Approximate values from a learned model (not calculations).

cubic Al(100)/cubic LaP(100) interface / ML-r2SCAN+rVV10 with HSE06 band edges (remark: this method failed a lab check) / barrier height Φ_Bn -0.4 eV
hexagonal Re(10-10)/cubic GeTe(100) interface / ML-r2SCAN+rVV10 with HSE06 band edges (remark: this method failed a lab check) / barrier height Φ_Bn 0.4 eV
orthorhombic NiSi(011)/orthorhombic BaBr2(001) interface / ML-r2SCAN+rVV10 with HSE06 band edges (remark: this method failed a lab check) / barrier height Φ_Bn 2.1 eV
tetragonal TaRu(110)/cubic BP(110) interface / ML-r2SCAN+rVV10 with HSE06 band edges (remark: this method failed a lab check) / barrier height Φ_Bn 1.2 eV
cubic Ag(111)/orthorhombic CoAsS(010) interface / ML-r2SCAN+rVV10 with HSE06 band edges (remark: this method failed a lab check) / barrier height Φ_Bn 0.8 eV
cubic YB12(100)/orthorhombic Ca2Ga2O5(110) interface / ML-r2SCAN+rVV10 with HSE06 band edges (remark: this method failed a lab check) / barrier height Φ_Bn 1.0 eV
hexagonal WC(10-10)/tetragonal NbBO4(110) interface / ML-r2SCAN+rVV10 with HSE06 band edges (remark: this method failed a lab check) / barrier height Φ_Bn 0.8 eV
tetragonal SrNb4O6(001)/tetragonal Cu2WS4(001) interface / ML-r2SCAN+rVV10 with HSE06 band edges (remark: this method failed a lab check) / barrier height Φ_Bn 0.4 eV
Im-3m Ta(100) on I41/amd HfSiO4(100) / ML-r2SCAN+rVV10 with HSE06 band edges (remark: this method failed a lab check) / barrier height Φ_Bn 2.0 eV
cubic ErMg(100)/monoclinic Li3TaO4(001) interface / ML-r2SCAN+rVV10 with HSE06 band edges (remark: this method failed a lab check; 4f levels left out) / barrier height Φ_Bn 1.1 eV
cubic Pt(111)/monoclinic ZnAs2(100) interface / ML-r2SCAN+rVV10 with HSE06 band edges (remark: this method failed a lab check) / barrier height Φ_Bn 0.5 eV
P6/mmm YGa2(10-11) on Pbam PbZrO3(001) / ML-r2SCAN+rVV10 with HSE06 band edges (remark: this method failed a lab check) / barrier height Φ_Bn 0.4 eV
orthorhombic TiSi(210)/tetragonal La2O2Te(101) interface / ML-r2SCAN+rVV10 with HSE06 band edges (remark: this method failed a lab check) / barrier height Φ_Bn 1.7 eV
hexagonal Ta4AlC3(0001)/tetragonal BaTiO3(100) interface / ML-r2SCAN+rVV10 with HSE06 band edges (remark: this method failed a lab check) / barrier height Φ_Bn 0.1 eV
hexagonal Ti(10-11)/rhombohedral NaLuS2(0001) interface, lattice match 3 / ML-r2SCAN+rVV10 with HSE06 band edges (remark: this method failed a lab check) / barrier height Φ_Bn 0.6 eV
cubic YRh2(100)/rhombohedral InF3(01-12) interface, lattice match 3 / ML-r2SCAN+rVV10 with HSE06 band edges (remark: this method failed a lab check) / barrier height Φ_Bn 0.1 eV
cubic PtIn2(111)/cubic RuTe2(100) interface / ML-r2SCAN+rVV10 with HSE06 band edges (remark: this method failed a lab check) / barrier height Φ_Bn -0.3 eV
hexagonal PdTe(10-10)/monoclinic InGa3N4(010) [wurtzite (11-20)] interface / ML-r2SCAN+rVV10 with HSE06 band edges (remark: this method failed a lab check) / barrier height Φ_Bn 0.7 eV
tetragonal TaRu(101)/cubic ZnS(110) interface / ML-r2SCAN+rVV10 with HSE06 band edges (remark: this method failed a lab check) / barrier height Φ_Bn 0.8 eV
hexagonal Ti5Si3(10-10)/orthorhombic AlGaN2(010) [wurtzite (10-10)] interface / ML-r2SCAN+rVV10 with HSE06 band edges (remark: this method failed a lab check) / barrier height Φ_Bn 1.6 eV
cubic Na(110)/hexagonal YCuO2(11-20) interface / ML-r2SCAN+rVV10 with HSE06 band edges (remark: this method failed a lab check) / barrier height Φ_Bn 1.1 eV
P63/mmc NbSe2(0001) on Fd-3m Mg2GeO4(111) / ML-r2SCAN+rVV10 with HSE06 band edges (remark: this method failed a lab check) / barrier height Φ_Bn 2.0 eV
cubic Rh(110)/cubic RbCl(100) interface / ML-r2SCAN+rVV10 with HSE06 band edges (remark: this method failed a lab check) / barrier height Φ_Bn 1.9 eV
TiSi2(111) (Fddd)/cubic Cu2O(110) interface / ML-r2SCAN+rVV10 with HSE06 band edges (remark: this method failed a lab check) / barrier height Φ_Bn 0.9 eV